# Machine-learning estimates for materials that may not exist (not first-principles results)

Compound  Symmetry  Theory  Result
KLiVSO4  P21, monoclinic  ML-HSE06 hybrid DFT  electronic contribution to the dielectric constant 2.64
CsBeF3  P42/mcm, tetragonal  ML-r2SCAN meta-GGA  electronic contribution to the dielectric constant 2.02
K4UO5  P-1  ML-HSE06 hybrid DFT  electronic contribution to the dielectric constant 2.90
Al2MoO5  P-1, triclinic  ML-r2SCAN meta-GGA  clamped-ion permittivity ε_∞ computed with the r2SCAN functional 5.23
Be4Al3InAg4Se12  P2  ML-r2SCAN meta-GGA  clamped-ion permittivity ε_∞ computed with the r2SCAN functional 6.31
BNbTeO6  P42nm  ML-r²SCAN+U and HSE06  electronic contribution to the dielectric constant 4.71
K2Zr(IO3)6  R-3, rhombohedral  ML-r2SCAN meta-GGA  electronic contribution to the dielectric constant 3.82
CaY2O4  C2/m, monoclinic  ML-r²SCAN and r²SCAN+rVV10  electronic contribution to the dielectric constant 3.71